A fitted model's guesses for known or invented materials (not calculations)

Calculations on R-3m GaGeTe(0001) on F-43m Li2AgSb(100) with ML-r2SCAN+rVV10 with HSE06 band edges yield a valence-band edge of the film above that of the substrate of -1.3 eV.
Calculations on the monoclinic Cu2SnS3 (010)/monoclinic V2O5 (001) heterojunction with ML-r2SCAN+rVV10 with HSE06 band edges yield a valence-band edge of the film above that of the substrate of 2.0 eV.
Calculations on P-3m1 SrZn2P2(0001) on R-3m GeSb2Te4(0001) with ML-r2SCAN+rVV10 with HSE06 band edges yield a valence-band edge of the film above that of the substrate of 0.1 eV.
Calculations on the cubic SiC2N4 (110)/cubic BP (111)A heterojunction, coincidence cell 3 with ML-r2SCAN+rVV10 with HSE06 band edges yield a valence-band edge of the film above that of the substrate of -1.5 eV.
Calculations on the L-Mg2NF (001)/orthorhombic BeSiN2 (010) heterojunction with ML-r2SCAN+rVV10 with HSE06 band edges yield a valence-band edge of the film above that of the substrate of 0.5 eV.
With ML-r2SCAN+rVV10 with HSE06 band edges, we obtain for R-3m NaErS2(10-14) on Fm-3m CaTe(100) (remark: 4f levels left out) a valence-band edge of the film above that of the substrate of -1.4 eV.
With ML-r2SCAN+rVV10 with HSE06 band edges, we obtain for the cubic KZnF3 (100)/rhombohedral AlF3 (0001) heterojunction a valence-band edge of the film above that of the substrate of 3.5 eV.
Calculations on the cubic SrO (100)/cubic SrSe (100) heterojunction with ML-r2SCAN+rVV10 with HSE06 band edges yield a valence-band edge of the film above that of the substrate of -0.8 eV.
With ML-r2SCAN+rVV10 with HSE06 band edges, we obtain for the cubic NaCl (100)/chalcopyrite AgAlTe2 (110) heterojunction a valence-band edge of the film above that of the substrate of -3.3 eV.
With ML-r2SCAN+rVV10 with HSE06 band edges, we obtain for R-3c LaAlO3(10-14) on P63/m Si3N4(10-10) a valence-band edge of the film above that of the substrate of -2.0 eV.
With ML-r2SCAN+rVV10 with HSE06 band edges, we obtain for the cubic C (111)/trigonal Pd3P2S8 (0001) heterojunction a valence-band edge of the film above that of the substrate of -0.2 eV.
With ML-r2SCAN+rVV10 with HSE06 band edges, we obtain for the orthorhombic InGaN2 (110) [wurtzite (10-10)]/orthorhombic GeSe (001) heterojunction a valence-band edge of the film above that of the substrate of -1.3 eV.
Calculations on Fm-3m LiCl(100) on Immm Sr2PdO3(001) with ML-r2SCAN+rVV10 with HSE06 band edges yield a valence-band edge of the film above that of the substrate of -2.4 eV.
With ML-r2SCAN+rVV10 with HSE06 band edges, we obtain for the pyrochlore La2Sn2O7 (100)/cubic Si (110) heterojunction, coincidence cell 3 a valence-band edge of the film above that of the substrate of -3.1 eV.
Calculations on the rhombohedral Ba2PCl (10-14)/foordite SnNb2O6 (100) heterojunction with ML-r2SCAN+rVV10 with HSE06 band edges yield a valence-band edge of the film above that of the substrate of 1.2 eV.
With ML-r2SCAN+rVV10 with HSE06 band edges, we obtain for the orthorhombic AlInN2 (010) [wurtzite (10-10)]/rhombohedral MgPdF6 (01-12) heterojunction a valence-band edge of the film above that of the substrate of 2.6 eV.